Estimates, from a fitted model

For each compound: ML-estimated relative permittivity; ML-estimated band-gap energy [eV]; ML-estimated maximum zone-centre phonon frequency [cm⁻¹]; ML-estimated thermal conductivity [W/(cm K)]; ML-estimated Young modulus [GPa]
Si0.0597Sn0.9359Te = 157, 0.28, 79, 0.0189, 56
monoclinic Gd1.84Sm0.16MnCoO6 (No. 14) = 17.7, 1.41, 640, 0.0229, 181
K6Ge2O7 = 7.3, 4.50, 730, 0.0178, 43.0
AuBr2 = 7.8, 1.50, 250, 0.0105, 16.5
NbSe2F = 21.0, 1.06, 430, 0.0249, 56
Ba0.7Sr0.3GeO3 = 10.4, 4.70, 870, 0.0174, 93
SrCu2P2O8 = 7.4, 2.74, 1200, 0.0279, 85
BiNd3O6 = 23.9, 3.07, 580, 0.0132, 124